## SnAg₂SeTe₂ (Cmc2₁, orthorhombic)
ML-hybrid DFT (HSE06) results
predicted band gap: 0.52 eV